Rough figures, taken from calculations and perturbed at random.

The approximate r²SCAN (VASP, relaxed, k points: 4) data give the change in electron barrier height (ΔΦB,n) for the S-doped a-Ni₀.₅₀Ge₀.₅₀/Ge contact (sample 3, dopant on Ge site 2 in the film, coordination 2 Ni + 3 Ge) as about -0.21 eV.
The approximate r²SCAN+rVV10 with HSE06 band edges band offset VBM(HfS₂) − VBM(Mo₀.₅W₀.₅Se₂) for a vertical W₀.₅Mo₀.₅Se₂/HfS₂ heterostructure of monolayers (remark: this method failed a lab check: barrier for holes) is about -1.5 eV.
If you need the 3D migration energy barrier Em for interstitial Ru diffusion in GaAs (neutral charge state, unpaired electrons: 2) (remark: The search reached its limit of time before it had tried every likely hop, so a lower path is likelier than usual), approximate r2SCAN gives about 1.16 eV.
Result for the Cu Σ17(223) GB with S substituted for Cu at the loose site, approximate LDA (VASP, on a learned potential's structure) level, energy of segregation per defect: -0.10 eV.
For a system consisting of an oxygen–hafnium divacancy in monoclinic HfO₂ (P2₁/c) (remark: the host may rearrange around v_Hf–v_O(+1); the host may rearrange around v_Hf–v_O(0)), the approximate HSE06 (0/+) donor level above the valence band is 1.75 eV.
With approximate HSE06, the energy barrier for migration within the (0 0 1) plane for interstitial In diffusion in hexagonal La₂O₃ (P-3m1, 1+ charge state) is about 0.77 eV.
This section concerns interstitial O diffusion in Ir, whose 3D migration energy barrier Em in approximate r2SCAN is 2.98 eV.
The approximate HSE06 E_bind (neutral pair from neutral constituents, energy cost of separating the pair) for Al on Ti's site next to N on O's site in anatase TiO2 (I41/amd) (remark: the host may rearrange around Al_Ti–N_O(0)) is 1.00 eV.
Applied to Sb_N at the In₀.₂₅Ga₀.₇₅N/GaN(0001) interface (sheet concentration of 2.85×10¹⁴ atoms/cm²), approximate r2SCAN gives the segregation energy from bulk GaN as about -0.6 eV.
Density functional theory with approximate HSE06 puts the 3D migration energy barrier Em for Cr migration by the interstitial mechanism in BAs (F-43m, zinc-blende, charge +1, unpaired electrons: 5) at about 1.10 eV.
Density functional theory with approximate HSE06 puts the E_bind (neutral pair from neutral constituents, energy cost of separating the pair) for a defect pair of a Sb dopant on a Si site and a C dopant on a Si site in zinc-blende SiGe (alloy in an ordered configuration) (remark: C_Si–Sb_Si(+1) can rearrange into a lower defect; C_Si(0) can rearrange into a lower defect) at -0.14 eV.
Evaluating the E_bind ((Sr(La)-V(Al)) (q = -4) formed from Sr(La) (q = -1) + V(Al) (q = -3), energy cost of separating the pair) for a defect pair of a vacancy on the Al sublattice and a Sr dopant on a La site in rhombohedral perovskite AlLaO₃ with approximate r2SCAN gives -0.74 eV.
The approximate HSE06 functional places the (0/+) donor level below the conduction band for a defect pair of a H interstitial defect and a Mg dopant on an Al site in theta-Al₂O₃ at 6.28 eV.
The table lists the approximate HSE06 metastable (-/0) acceptor level below the conduction band for a defect pair of an O antisite on the N site and a N antisite on the O site in Si₂N₂O (Cmc2₁) as about 0.91 eV.
Note on P42/mnm GeO2(100) on P63/mmc WSe2(0001): band offset VBM(GeO₂) − VBM(WSe₂) with approximate r²SCAN+rVV10 with HSE06 band edges is about -3.67 eV.
This section concerns C on Si's site next to O on C's site in 3C-SiC (F-43m), whose E_bind (EF at the CBM, energy cost of separating the pair) in approximate HSE06 is about 2.3 eV.
